Values estimated by a neural network (not first-principles results)

Q: What does ML-r2SCAN+rVV10 with HSE06 band edges give for ML SnSe contacted by RuO2(110) (remark: this method failed a lab check)?
A: The electron barrier is 0.99 eV.